Compound  Symmetry  System  Method  Surface formation energy [J m-2]
Rb2PdO3  C2/m  (201) surface  ML-r2SCAN  0.43